Estimated by a model fitted to DFT

| compound | functional | remark | work of separation [J/m²] |
|---|---|---|---|
| P63/mmc Cd(10-11) on P-4m2 InGaSb2(100) [zincblende (110)] | estimated r2SCAN+rVV10 | this method failed a lab check: work of separation | 0.99 |
| Fm-3m PbS(111)/P-3m1 CaCd2Sb2(0001) interface | estimated r2SCAN+rVV10 | - | 0.47 |